Q: What does ML-DFT (r2SCAN) give for Sr8Ca9In20Si20Sb3 in Pmm2?
A: The permittivity at 633 nm (ε2) is 18.4.

Task: estimate the ML-PBEsol+U result for BaYBeFeO₅ in P4mm, No. 99.
Answer: largest thickness coupling k2 12.12 %

Q: What does ML-r²SCAN+rVV10 give for C₄H₉NaO₇ in P-1, No. 2?
A: The bulk over shear modulus is 2.41.

Task: estimate the ML-r²SCAN+rVV10 result for BaCa4Te5 in Ima2.
Answer: elastic constant (C11) 70 GPa

Q: What does ML-r²SCAN+rVV10 give for Co2Al2Te5 in P63/mmc?
A: The spin polarisation of current is 57 %.

Q: What does ML-DFT (r2SCAN) give for La₂GaReGe₅ in Pmm2, No. 25?
A: The wavelength (dip in reflectance) is 511 nm.

Task: estimate the ML-DFT (r2SCAN) result for LaPS in Pnma, No. 62.
Answer: predicted least direct gap 0.62 eV

Task: estimate the ML-HSE06+SOC result for GaAs0.875Sb0.125/In0.5Ga0.5P on Si(001).
Answer: predicted second layer's gap 1.62 eV

Q: What does ML-r²SCAN+rVV10 give for P63/mmc Mg(0001) on Pm-3m YAg(111), fit 3?
A: The contact potential is 0.72 eV.

Q: What does ML-DFT (r2SCAN) give for CrPd₉Zn₂ in I-42m, No. 121?
A: The hydrostatic bulk modulus is 167 GPa.

Q: What does ML-DFT (r2SCAN) give for MgNb₄Ge₂BiB₂ in P23, No. 195?
A: The density is 7.79 g/cm³.

Q: What does ML-DD-r²SCANH with spin-orbit coupling give for BiSc₃(BO₃)₄ in R3, No. 146?
A: The excess of the least direct gap over the band gap by DD-r2SCANH is 0.038 eV.

Q: What does ML-r²SCAN+U give for TbNbO₃ in Pnma, No. 62?
A: The hole density of states mass is 2.81 m_e.

Q: What does ML-DFT (r2SCAN) give for CoRu₂Ir₃ in P2₁/m, No. 11?
A: The wavelength (dip in reflectance) is 524 nm.

Task: estimate the ML-DFT (r2SCAN) result for a BaCu₂SnS₄(0001) slab in P3₁21, No. 152.
Answer: predicted gap at face 0.75 eV

Task: estimate the ML-r²SCAN+rVV10 shifted to the HSE06 gap result for C₃H₉F₂N in P2₁/c, No. 14.
Answer: birefringence at 589 nm 0.0120